Machine-learning estimates, not calculations

Within ML-estimated r2SCAN+rVV10, orthorhombic Ni3B(010) on top of tetragonal MoO2(100) is found to have a work of separation of 2.13 J/m².
Within ML-estimated r2SCAN+rVV10, cubic CaS(100) on top of rhombohedral CuAlO2(01-12) is found to have a work of separation of 0.57 J/m².
Within ML-estimated r2SCAN+rVV10, Sb(0001) on RuO2(110) (rutile structure) (remark: this method has passed no lab check, and failed one on pairs that react) is found to have a work of separation of 1.03 J/m².
cubic Ir(111) on top of cubic LaSn3(100) was studied in ML-estimated r2SCAN+rVV10, where its work of separation equals 3.39 J/m².
Within ML-estimated r2SCAN+rVV10, cubic Mo3Si(100) on top of cubic Ag(111) is found to have a work of separation of 2.58 J/m².
Within ML-estimated r2SCAN+rVV10, tetragonal CaHBr(001) on top of tetragonal CdZnTe2(001) [zincblende (100)] is found to have a work of separation of 0.16 J/m².
cubic ScNi2(100) on top of trigonal Nd2O2S(0001) was studied in ML-estimated r2SCAN+rVV10 (remark: this method failed a lab check: work of separation), where its work of separation equals 1.81 J/m².
Within ML-estimated r2SCAN+rVV10, cubic CoSi2(110) on top of cubic AlSb(110) (remark: this method failed a lab check: work of separation) is found to have a work of separation of 1.58 J/m².
Within ML-estimated r2SCAN+rVV10, tetragonal CuGaSe2(103) on top of cubic Ge(110) is found to have a work of separation of 1.36 J/m².
tetragonal CuAlTe2(001) on top of orthorhombic Ba2In2O5(100) was studied in ML-estimated r2SCAN+rVV10, where its work of separation equals 2.93 J/m².
Within ML-estimated r2SCAN+rVV10, cubic Al(111) on top of orthorhombic Ni2Si(101) is found to have a work of separation of 3.2 J/m².
cubic Pd16S7(110) on top of hexagonal MoP(10-11) was studied in ML-estimated r2SCAN+rVV10, where its work of separation equals 3.11 J/m².
Within ML-estimated r2SCAN+rVV10, La(001) on HfC(110) (rock salt structure) (remark: this method has passed no lab check, and failed one on pairs that react) is found to have a work of separation of 3.62 J/m².
Within ML-estimated r2SCAN+rVV10, tetragonal In(101) on top of cubic LiGa(110) is found to have a work of separation of 1.07 J/m².
the Re(0001)/MgB-terminated MgB2(10−14) interface was studied in ML-estimated r2SCAN+rVV10 (remark: this method has passed no lab check, and failed one on pairs that react), where its work of separation equals 3.34 J/m².
cubic GaP(110) on top of rhombohedral LaAlO3(11-20) was studied in ML-estimated r2SCAN+rVV10, where its work of separation equals 1.31 J/m².